# A fitted model's guesses for known or invented materials

With ML-r2SCAN+rVV10 shifted to the HSE06 gap, we obtain for C8H12Br2NiO4S2 (P21) a birefringence (λ = 589 nm) of 0.10.
With ML-r2SCAN, we obtain for a (210)-oriented surface of potassium hexafluorogallate (P21/c) a predicted surface bandgap E_g of 6.2 eV.
Calculations on AlSnO2 (Pna21) with ML-r2SCAN+rVV10 yield a net magnetization of 0.00 Bohr magnetons per atom.
With ML-r2SCAN, we obtain for Ca2Ag4In3Al (P-4m2) a CIELAB lightness L* of 88.
Calculations on Rb2Y2S3 (R-3m) with ML-r2SCAN yield an interband part of Im ε(ω) at a photon energy of 0.5 eV of 12.
Calculations on La3Tl4Ag24CO44 (Ima2) with ML-r2SCAN yield a CIELAB lightness L* of 60.
With ML-r2SCAN, we obtain for Pd3Ti2Ag2 (Cmmm) a minimum Drude plasma frequency over polarization directions of 2.8 eV.
Calculations on Zn2NBr (Ibam) with ML-r2SCAN+rVV10 shifted to the HSE06 gap yield a predicted absorption threshold measured from the band-gap energy of 0.29 eV.
Calculations on C13H9F2NO (P-1) with ML-r2SCAN+rVV10 shifted to the HSE06 gap yield a birefringence (λ = 589 nm) of 0.6.
Calculations on SrCaZn10 (Pmmm) with ML-r2SCAN yield a ρ_0λ along the best axis of 10 ×10⁻¹⁶ Ω m².
Calculations on Ca3Ba2O5 (Immm) with ML-r2SCAN+U yield an elastic stiffness C66 of 51 GPa.
Calculations on Ag2Ga2SeS3 (P21) with ML-r2SCAN+rVV10 yield a transverse elastic wave velocity v_t of 1.9 km/s.
With ML-r2SCAN, we obtain for perovskite sodium zinc fluoride an electron polaron effective mass of 1.3 m_0.
With ML-r2SCAN, we obtain for GdF3 (Pnma) a vibrational free energy at 100 K of 45 meV per atom.
With ML-r2SCAN, we obtain for Ni2AuMg2 (P4/mbm) an rms Fermi velocity ⟨v_F²⟩^(1/2) of 5.3 ×10⁵ m/s.
Calculations on lanthanum vanadate (I41/amd) with ML-r2SCAN+U yield a Poisson's coefficient ν of 0.36.